Learned estimates of DFT results (not first-principles results).

[ML-r2SCAN+rVV10 shifted to the HSE06 gap] Mg3In6Te2Se4S6 (C2): ideal PCE at 0.5 μm absorber thickness (direct transitions only) = 15.6 %
[ML-r2SCAN+rVV10 shifted to the HSE06 gap] TlAuCl6 (P-1): ideal PCE at 0.5 μm absorber thickness (direct transitions only) = 4.7 %
[ML-r2SCAN shifted to the HSE06 gap] GdDy3S6 (P21/m): ideal PCE at 0.5 μm absorber thickness (direct transitions only) = 10.9 %
[ML-r2SCAN shifted to the HSE06 gap] Al₅Na₁₇O₁₆ (Cm): ideal PCE at 0.5 μm absorber thickness (direct transitions only) = 0.0 %
[ML-r2SCAN shifted to the HSE06 gap] dysprosium(III) sulfide (Pnma): ideal PCE at 0.5 μm absorber thickness (direct transitions only) = 14.4 %
[ML-r2SCAN+rVV10 shifted to the HSE06 gap] ErBr₃O₉ (P2₁/c): ideal PCE at 0.5 μm absorber thickness (direct transitions only) = 0.0 %
[ML-r2SCAN shifted to the HSE06 gap] Cu₃TeS₃Cl (R3m): ideal PCE at 0.5 μm absorber thickness (direct transitions only) = 21.7 %
[ML-r2SCAN shifted to the HSE06 gap] CuLiAl2S4 (P-1): ideal PCE at 0.5 μm absorber thickness (direct transitions only) = 0.3 %